Machine-learning estimates, not calculations

monoclinic HfO2, interstitial cobalt beside an O_Hf substitution / ML-predicted HSE06 / pair binding energy at total charge -5: 1.99 eV
zinc-blende InP, complex of substitutional K on the In sublattice and Sc at an In site / estimated HSE06 / binding energy (positive if they attract) (K_In(0) + Sc_In(0) → K_In–Sc_In(0)): 0.18 eV
wurtzite AlN, nearest-neighbour configuration of the P-on-N substitution and an interstitial N atom / ML-predicted HSE06 / Fermi-level-dependent binding energy at the conduction band's bottom: 0.42 eV
cubic diamond (C), complex of S on the C site and a Be atom at an interstitial site / ML-HSE06 / neutral complex dissociation energy: 1.63 eV
β-Ga2O3, As_O-Mo_Ga complex / ML-estimated HSE06 / neutral complex dissociation energy: 1.53 eV
InGaZnO4 in P2/m, Hf on the Zn sublattice with W occupying one In site as its nearest neighbour, an ordered alloy / ML-HSE06 / complex binding energy, Hf_Zn(+2) + W_In(+2) → Hf_Zn–W_In(+4): -0.93 eV
α-quartz SiO2, interstitial nitrogen paired with a sodium interstitial / ML-estimated HSE06 / complex binding energy, N_i(0) + Na_i(+1) → N_i–Na_i(+1): 0.41 eV
α-Al2O3 in R-3c, nearest-neighbour configuration of Sc occupying one Al site and one C atom in an interstitial position / estimated HSE06 / association energy for Sc_Al(0) + C_i(+2) → Sc_Al–C_i(+2): 0.53 eV